Estimates, from a fitted model

Columns: ML-estimated elastic constant C44 [gigapascals]; ML-estimated total thermal conductivity [W/(m K)]; ML-estimated formation enthalpy [eV/atom]; ML-estimated Debye θ [K]; ML-estimated modulus of compression [GPa]
Ga2Na3P3 16 3.2 -0.52 313 39
CaMgF4 35 5.0 -4.07 483 79
In0.13Ge0.87 42 18 0.04 294 67
FeAg 64 52 0.25 276 110
LuB2Pd2O 57 13 -1.18 322 190
TiN0.9408O0.0192 180 59 -1.79 850 300
CoBr3 (P63/m) 5.1 1.3 -0.59 144 14
V2W (Fd-3m) 68 41 -0.05 357 230